ML estimates for materials that may not exist (not simulated directly):

Q: What does ML-HSE06 give for tetragonal Ag₂AlGaTe₄ (space group I4̄, No. 82)?
A: The ion-clamped dielectric constant is 8.

Q: What does ML-r2SCANh give for tetragonal Ga₈Hg₂MgMnS₁₆ (space group P4/nbm, No. 125)?
A: The ion-clamped dielectric constant is 5.4.